Surrogate-model predictions for possibly hypothetical materials

ML-r2SCAN with HSE06 band edges run on YIn on InGaAs2(110) (remark: this method failed a lab check) finished: n-type Schottky barrier height = -0.23 eV
ML-r2SCAN+U run on MnGa2F6(103) surface (space group Imma), from the bulk band edges finished: VBM depth below vacuum = 6.86 eV